Predictions of a model fitted to DFT for real and hypothetical materials (not simulated directly).

compound; space group; system; method; remark; result
chalcopyrite silver indium telluride; -; point defect N_Te; ML-HSE; further charges may be stable; E(−/0) - E_VBM 0.0 eV
W3Al2GeSi3; C2; -; ML-r²SCAN; -; shear modulus G 149 GPa
CaHf(GaO3)2; R-3; -; ML-r²SCAN; -; static dielectric constant κ 15
Cs6Ca3C24F5; P-43m; -; ML-r2SCAN+rVV10; -; estimated bandgap energy 0.0 eV
non-crystalline Mg24.9Si9.9Al8.2O57; -; -; ML-r²SCAN; a learned potential made the glass; estimated Eg (with band tails) 3.9 eV
Cu; Fm-3m; dilute Mn solute; ML-r²SCAN; -; enthalpy of dissolution of the solute from its elemental form 0.2 eV
Fm-3m Ir(110)/Fm-3m ScB12(100); -; -; ML-r2SCAN+rVV10; this method failed a lab check; work of separation per unit area 5.0 J/m²
Cmcm CaSO4(010)/F-43m InP(111)A heterojunction, lattice match 3; -; -; ML-r2SCAN+rVV10 with HSE06 band edges; -; valence band offset (CaSO4 relative to InP) -3.9 eV
Rb3As2PSe6; P2_1; point defect Si_As; ML-HSE; further charges may be stable; E(−/0) - E_VBM 1.1 eV
non-crystalline arsenic-tellurium-selenium-sulfur (3 at.% As, 16 at.% Te, 3 at.% Se and 78 at.% S); -; -; ML-r2SCAN+rVV10; a learned potential made the glass; mass per unit volume 2.9 g/cc
B20H28Ag2Br4O10Mo2; P-1; -; ML-r2SCAN+rVV10; -; effective mass of holes 14 m_0
Cu(111) on Li3PO4(010) (lithiophosphate structure); -; -; ML-r2SCAN+rVV10 with HSE06 band edges; -; barrier height ΦBn 4.4 eV
amorphous Ti0.7Hf0.3O2 on InAs; -; -; ML-r2SCAN with hybrid band edges; "a learned potential made the glass; this method failed a lab check"; ΔEc (Ti0.7Hf0.3O2 relative to InAs) 2.2 eV
Mn7RuO16; Cmmm; -; ML-r²SCAN; -; estimated bandgap energy 0.0 eV
CaFeZrNbO7; P21/m; at 300 K; ML-r2SCAN+U; -; phonon thermal conductivity of the isotopically pure crystal 4 W/(m·K)
Pt(001)/CeO2(111) interface; -; -; ML-r2SCAN+rVV10 with HSE06 band edges; -; barrier height ΦBn 1.0 eV
LiAg3O2; Ibam; -; ML-r²SCAN; without LO-TO splitting; ω_max(Γ) 527 1/cm
non-crystalline Hf16.4Zr9.4Y4.9Sc4.2O65.2; -; -; ML-r2SCAN+rVV10; a learned potential made the glass; modulus of elasticity in tension 140 GPa
PaSbO5; Cc; -; ML-r²SCAN; -; high-frequency dielectric constant 4.4
K(110)/Pb-terminated PbTiO3(100) interface; -; -; ML-r2SCAN+rVV10; this method failed a lab check; interface separation energy 0.5 J/m²
amorphous Se73Ga16Si7W4 oxide; -; -; ML-r2SCAN+rVV10; a learned potential made the glass; mass per unit volume 4.2 g/cc
YRu2SnGe; P4/nmm; -; ML-r²SCAN; -; bulk modulus 144 GPa
Li3V4O12; P-1; -; ML-r²SCAN; -; static dielectric constant κ 27
Fr3Ga2As5H5; C2/m; (112) slab; ML-r2SCAN+rVV10; -; ionization potential 3.8 eV